Within ML-r2SCAN+rVV10, triclinic C<sub>13</sub>H<sub>10</sub>Cl<sub>5</sub>NO in P-1, triclinic is found to have a mean electron effective mass of 6.3 electron masses.
Within ML-r2SCAN+rVV10, monoclinic C<sub>13</sub>H<sub>17</sub>BrClNO<sub>2</sub> in P2<sub>1</sub>, monoclinic is found to have a mean electron effective mass of 6.8 electron masses.
ZnCrNa2O8 in C2/m was studied in ML-r²SCAN, where its mean electron effective mass equals 6.6 electron masses.
Hf2In2Re2Ag2Se3S9 in Imma was studied in ML-r2SCAN+rVV10, where its mean electron effective mass equals 0.59 electron masses.
Within ML-r²SCAN, monoclinic NbSiN<sub>3</sub> in C2/m, monoclinic is found to have a mean electron effective mass of 0.79 electron masses.
Within ML-r2SCAN+rVV10, orthorhombic Cs<sub>2</sub>Ag<sub>2</sub>TiTe<sub>4</sub> in C222, orthorhombic is found to have a mean electron effective mass of 1.00 electron masses.
monoclinic CsPb<sub>6</sub>I<sub>3</sub>Cl<sub>10</sub> in C2/m, monoclinic was studied in ML-r2SCAN+rVV10, where its mean electron effective mass equals 0.59 electron masses.
Within ML-r²SCAN, tetragonal BeSiN<sub>2</sub> in I-42d, tetragonal is found to have a mean electron effective mass of 0.41 electron masses.
ordered Rb₀.₅K₁.₅TeO₃ in P3, #143 was studied in ML-r2SCAN+rVV10, where its mean electron effective mass equals 1.38 electron masses.
RbK₂BAs₂ in C2/c, No. 15 was studied in ML-r2SCAN+rVV10, where its mean electron effective mass equals 0.57 electron masses.
Within ML-HSE06+SOC, rhombohedral HgMgTeSe in R3m, rhombohedral is found to have a mean electron effective mass of 0.092 electron masses.
Within ML-r2SCAN+rVV10, tetragonal Ba<sub>2</sub>SSe in P4/mmm, tetragonal is found to have a mean electron effective mass of 0.43 electron masses.